Values estimated by a neural network for real and hypothetical materials (not first-principles results):

When Re(0001) on Co-terminated FeSi-structured CoSi(111) is calculated with ML-r²SCAN+rVV10 (remark: this method failed a lab check), the work of separation is 4.33 J/m².
We ran ML-r²SCAN+rVV10 on Ca(111) on Zr-terminated aluminium diboride-structured ZrB₂(0001) (remark: this method failed a lab check) and found that its work of separation is 2.04 J/m².
When Rh(001) on NbN(001) (rock salt structure) is calculated with ML-r²SCAN+rVV10 (remark: this method failed a lab check), the work of separation is 3.72 J/m².
When Ga(010) on rutile-structured MgF₂(101) is calculated with ML-r²SCAN+rVV10 (remark: this method failed a lab check), the work of separation is 0.37 J/m².
We ran ML-r²SCAN+rVV10 on Pt(111) on N-terminated TaN(0001) (tungsten carbide type) (remark: this method failed a lab check) and found that its work of separation is 2.61 J/m².
We ran ML-r²SCAN+rVV10 on Pd(111) on rhenium trioxide-structured ReO₃(110) (remark: this method failed a lab check) and found that its work of separation is 0.73 J/m².
When NiAl(110) on LiTaO3(11−20) (lithium niobate structure) is calculated with ML-r²SCAN+rVV10 (remark: this method failed a lab check), the work of separation is 1.28 J/m².
When Fe(110) on MnP-structured PtSi(011) is calculated with ML-r²SCAN+rVV10 (remark: this method failed a lab check), the work of separation is 3.49 J/m².
We ran ML-r²SCAN+rVV10 on Al(001) on M′-fergusonite-structured YTaO₄(1̄11) (remark: this method failed a lab check) and found that its work of separation is 0.85 J/m².
When Sb(0001) on BaO-terminated cubic perovskite-structured BaTiO₃(001) is calculated with ML-r²SCAN+rVV10 (remark: this method failed a lab check), the work of separation is 0.35 J/m².
We ran ML-r²SCAN+rVV10 on TiAl(101) on antifluorite-structured Na₂O(111) (remark: this method failed a lab check) and found that its work of separation is 0.51 J/m².
We ran ML-r²SCAN+rVV10 on Sr(111) on rock salt-structured ZrC(001) (remark: this method failed a lab check) and found that its work of separation is 1.25 J/m².
We ran ML-r²SCAN+rVV10 on Al(111) on Hf-ended SrHfO3(010) (orthorhombic perovskite structure) (remark: this method failed a lab check) and found that its work of separation is 1.15 J/m².
We ran ML-r²SCAN+rVV10 on CuPd(110) on orthorhombic perovskite-structured LaInO₃(001) (remark: this method failed a lab check) and found that its work of separation is 1.60 J/m².
We ran ML-r²SCAN+rVV10 on Cd(0001) on rock salt-structured LiF(001) (remark: this method failed a lab check) and found that its work of separation is 0.29 J/m².
We ran ML-r²SCAN+rVV10 on CuPd(110) on BN(0001) (layered boron nitride structure) (remark: this method failed a lab check) and found that its work of separation is 0.56 J/m².
We ran ML-r²SCAN+rVV10 on Ca(111) on BaO-terminated cubic perovskite-structured BaZrO₃(001) (remark: this method failed a lab check) and found that its work of separation is 0.79 J/m².
When Al(001) on orthorhombic perovskite-structured CaTiO₃(001) is calculated with ML-r²SCAN+rVV10 (remark: this method failed a lab check), the work of separation is 1.28 J/m².
We ran ML-r²SCAN+rVV10 on TiN(001) on Ti-terminated Mn5Si3-structured Ti₅Si₃(101̄1) (remark: this method failed a lab check) and found that its work of separation is 2.15 J/m².
We ran ML-r²SCAN+rVV10 on Sb(0001) on rutile-structured SnO₂(100) (remark: this method failed a lab check) and found that its work of separation is 0.40 J/m².
We ran ML-r²SCAN+rVV10 on Sb(0001) on anti-rutile-structured Ti₂N(101) (remark: this method failed a lab check) and found that its work of separation is 1.94 J/m².
When Mo(110) on B-terminated aluminium diboride-structured AlB₂(0001) is calculated with ML-r²SCAN+rVV10 (remark: this method failed a lab check), the work of separation is 5.22 J/m².
When Au(111) on A-type sesquioxide-structured La₂O₃(0001) is calculated with ML-r²SCAN+rVV10 (remark: this method failed a lab check), the work of separation is 0.76 J/m².
We ran ML-r²SCAN+rVV10 on CoAl(110) on TiO2-terminated cubic perovskite-structured BaTiO₃(001) (remark: this method failed a lab check) and found that its work of separation is 1.71 J/m².
We ran ML-r²SCAN+rVV10 on Mg(0001) on TaN(110) (rock salt type) (remark: this method failed a lab check) and found that its work of separation is 2.57 J/m².
We ran ML-r²SCAN+rVV10 on Cu(001) on calcite-structured CaCO₃(101̄4) (remark: this method failed a lab check) and found that its work of separation is 0.63 J/m².
When Ag(111) on B-ended MgB2(0001) (aluminium diboride structure) is calculated with ML-r²SCAN+rVV10 (remark: this method failed a lab check), the work of separation is 2.74 J/m².
We ran ML-r²SCAN+rVV10 on Sb(0001) on rock salt-structured KBr(001) (remark: this method failed a lab check) and found that its work of separation is 0.20 J/m².
We ran ML-r²SCAN+rVV10 on Tl(0001) on Si2N2O(010) (sinoite structure) (remark: this method failed a lab check) and found that its work of separation is 0.92 J/m².
We ran ML-r²SCAN+rVV10 on Ta(110) on MgCO3(10−14) (calcite structure) (remark: this method failed a lab check) and found that its work of separation is 0.81 J/m².
When Ag(111) on CrB-structured YSi(111) is calculated with ML-r²SCAN+rVV10 (remark: this method failed a lab check), the work of separation is 1.87 J/m².
We ran ML-r²SCAN+rVV10 on TiN(001) on NbN(001) (rock salt structure) (remark: this method failed a lab check) and found that its work of separation is 1.42 J/m².